Estimated by a model fitted to DFT

{"formula": "Si2N2O", "sg": "Cmc21", "case": "Hf on Si's site next to Ti on Si's site", "xc": "surrogate HSE06", "Eb for Hf_Si^{×} + Ti_Si′ ⇌ (Hf_Si–Ti_Si)′ (> 0 is attractive) [eV]": 0.32}
{"formula": "C", "sg": "Fd-3m", "case": "P_C-Ti_C", "xc": "estimated HSE06", "Eb for neutral defects (> 0 is attractive) [eV]": -0.01}
{"formula": "α-quartz GeO2", "sg": "P3121", "case": "B_Ge-Mg_Ge", "xc": "ML-predicted HSE06", "remark": "shallow levels aren't counted", "(2-/3-) charge transition level above the VBM [eV]": 4.25}
{"formula": "AlAs", "case": "V_Al-O_i", "xc": "surrogate HSE06", "remark": "shallow levels aren't counted", "(2-/3-) charge transition level above the VBM [eV]": 1.68}
{"formula": "rutile SnO2", "sg": "P42/mnm", "case": "Sc on Sn's site next to Zn on Sn's site", "xc": "surrogate HSE06", "Eb for Sc_Sn′ + Zn_Sn′ ⇌ (Sc_Sn–Zn_Sn)′′ (> 0 is attractive) [eV]": 0.22}
{"formula": "corundum Al2O3", "case": "Pt diffusing interstitially, 1+ charge state", "xc": "ML-r2SCAN", "migration barrier [eV]": 1.76}
{"formula": "3C-SiC", "case": "Mo–vacancy pair moving on the C sublattice, 3+ charge state", "xc": "ML-predicted r2SCAN", "migration barrier [eV]": 6.24}
{"formula": "Si", "case": "Fe_i-Mn_i", "xc": "surrogate HSE06", "Eb for Fe_i^{×} + Mn_i^{×} ⇌ (Fe_i–Mn_i)^{×} (> 0 is attractive) [eV]": 0.57}
{"formula": "cuprite Cu2O", "case": "Si diffusing interstitially, 4+ charge state", "xc": "ML-r2SCAN", "migration barrier [eV]": 1.09}
{"formula": "ferroelectric orthorhombic HfO2", "case": "B_Hf-Y_Hf", "xc": "ML-HSE06", "remark": "shallow levels aren't counted", "(1+/0) charge transition level above the VBM [eV]": 0.69}
{"formula": "GaSb", "case": "F_Sb-Zn_Ga", "xc": "ML-estimated HSE06", "Eb for neutral defects (> 0 is attractive) [eV]": 0.89}
{"formula": "CdTe", "case": "As_Te-Ti_Cd", "xc": "ML-estimated HSE06", "remark": "shallow levels aren't counted", "(0/1-) charge transition level below the CBM [eV]": 0.32}
{"formula": "β-Ga2O3", "case": "In_Ga-Li_Ga", "xc": "surrogate HSE06", "Eb for neutral defects (> 0 is attractive) [eV]": 0.08}
{"formula": "bixbyite In2O3", "case": "Al_In-Cl_O", "xc": "ML-predicted HSE06", "Eb for Al_In^{×} + Cl_O^{•} ⇌ (Al_In–Cl_O)^{•} (> 0 is attractive) [eV]": 0.38}
{"formula": "bixbyite Y2O3", "case": "Pd diffusing interstitially, 1+ charge state", "xc": "surrogate HSE06", "migration barrier [eV]": 0.88}
{"formula": "InP", "case": "N_P-Re_In", "xc": "ML-predicted HSE06", "Eb for N_P^{×} + Re_In^{×} ⇌ (N_P–Re_In)^{×} (> 0 is attractive) [eV]": 0.22}
{"formula": "hexagonal La2O3", "case": "Ba_La-F_O", "xc": "ML-HSE06", "Eb for Ba_La′ + F_O^{•} ⇌ (Ba_La–F_O)^{×} (> 0 is attractive) [eV]": 0.3}
{"formula": "InGaZnO4", "sg": "P2/m", "case": "Al on Zn's site next to Si on O's site, an ordered alloy", "xc": "ML-estimated HSE06", "Eb for Al_Zn^{•} + Si_O^{••••••} ⇌ (Al_Zn–Si_O)^{•••••••} (> 0 is attractive) [eV]": -1.72}
{"formula": "2H-WSe2", "case": "Cl_Se-Ga_W", "xc": "estimated HSE06", "Eb for Cl_Se^{•} + Ga_W′′ ⇌ (Cl_Se–Ga_W)′ (> 0 is attractive) [eV]": 1.49}
{"formula": "zircon (ZrSiO4)", "case": "K_Si-Te_O", "xc": "ML-estimated HSE06", "Eb for K_Si′ + Te_O^{••} ⇌ (K_Si–Te_O)^{•} (> 0 is attractive) [eV]": 4.65}
{"formula": "CaF2", "sg": "Fm-3m", "case": "Br_F-V_Ca", "xc": "ML-HSE06", "Eb for Br_F^{••} + V_Ca^{×} ⇌ (Br_F–V_Ca)^{••} (> 0 is attractive) [eV]": 4.45}
{"formula": "GaP", "case": "Si_Ga-Cu_i", "xc": "estimated HSE06", "remark": "shallow levels aren't counted", "(2+/0) charge transition level above the VBM [eV]": 1.38}
{"formula": "monoclinic ZrO2", "case": "Ti_Zr-Ti_Zr", "xc": "ML-estimated HSE06", "remark": "shallow levels aren't counted", "(1-/2-) charge transition level above the VBM [eV]": 3.96}
{"formula": "TiN", "case": "Ni–vacancy pair moving on the N sublattice", "xc": "surrogate r2SCAN", "migration barrier [eV]": 3.53}
{"formula": "W", "case": "Li–vacancy pair moving on the W sublattice", "xc": "surrogate r2SCAN", "migration barrier [eV]": 1.76}
{"formula": "YOF", "sg": "R-3m", "case": "Ca migration by the interstitial mechanism, rhombohedral, charge +2", "xc": "surrogate HSE06", "migration barrier [eV]": 1.87}
{"formula": "beta-Si3N4", "case": "La_Si-V_Si", "xc": "surrogate HSE06", "Eb for neutral defects (> 0 is attractive) [eV]": 3.19}
{"formula": "zincblende SiGe", "sg": "F-43m", "case": "Li_i-N_i, ordered mixed crystal", "xc": "ML-estimated HSE06", "remark": "shallow levels aren't counted", "(1+/0) charge transition level above the VBM [eV]": 0.05}
{"formula": "ZnSe", "case": "Nb diffusing interstitially, 2+ charge state", "xc": "ML-HSE06", "migration barrier [eV]": 1.36}
{"formula": "GaN", "case": "Mo diffusing interstitially, neutral charge state", "xc": "ML-r2SCAN", "migration barrier [eV]": 1.48}
{"formula": "TiO2", "sg": "I41/amd", "case": "F migration by the vacancy mechanism, anatase, on O's site, paired with a vacancy of O, charge +3", "xc": "ML-predicted r2SCAN", "migration barrier [eV]": 1.16}
{"formula": "GaAs", "case": "Sb_Ga-Ti_Ga", "xc": "estimated HSE06", "Eb for Sb_Ga^{••} + Ti_Ga^{×} + e⁻ ⇌ (Sb_Ga–Ti_Ga)^{•} (> 0 is attractive) [eV]": 0.12}